compound & space group & case & theory & remark & result \\
\hline
junction between Ga$_{0.9375}$Al$_{0.0625}$As and AlP$_{0.3125}$As$_{0.6875}$ on a (001) GaAs substrate & - & - & ML-HSE06 with spin–orbit coupling & this method failed a lab check & hole barrier from Al$_{0.0625}$Ga$_{0.9375}$As into AlAs$_{0.6875}$P$_{0.3125}$ 0.66 eV \\
FeNbB3 & P21/m & - & ML-r2SCAN+rVV10 & without LO-TO splitting & highest phonon wavenumber at q = 0 (without LO–TO splitting) 847 cm⁻¹ \\
zinc selenogallate & I-4, tetragonal & (110) surface plane & ML-r²SCAN & - & surface formation energy 0.57 J/m² \\
1L MoS$_2$/Ru (10-11) & - & - & ML-r2SCAN+rVV10 & - & work of separation without relaxation 1.86 J/m² \\
AlSnF7 & R-3m & - & ML-HSE & - & predicted bandgap energy 6.64 eV \\
SnZn2In3 & Fd-3m & (100) surface & an ML model of the study of adsorption in HSE06 (starting from r2SCAN+rVV10's structures) & - & S adsorption energy (HSE06) -0.48 eV \\
Ho$_3$YN$_4$ & Pm-3m, cubic & - & ML-r²SCAN & - & hole effective mass m$_p$* 0.44 m_e \\
copper & Im-3m, cubic & Dy in dilute solid solution & ML-r²SCAN & - & impurity solution energy relative to its pure element 1.01 eV \\
CsUV$_2$NiCl$_{12}$ & P312, trigonal & - & ML-r2SCAN+U+rVV10 & - & conduction-band effective mass 21.3 m_e \\
amorphous Sb29Te9Se62 & - & - & ML-HSE & a learned potential made the glass & predicted band gap excluding tail states 1.44 eV \\
HfSi on BeTe (110) & - & - & ML-r²SCAN & - & interfacial energy 1.01 J/m² \\
lanthanum gallium oxide & R-3c, rhombohedral & Ga interstitial (Ga$_{i}$), under the most favorable growth conditions for the defect & ML-r2SCAN with HSE06 band edges & further charges may be stable & energy of defect formation with the Fermi level at the gap centre 4.29 eV \\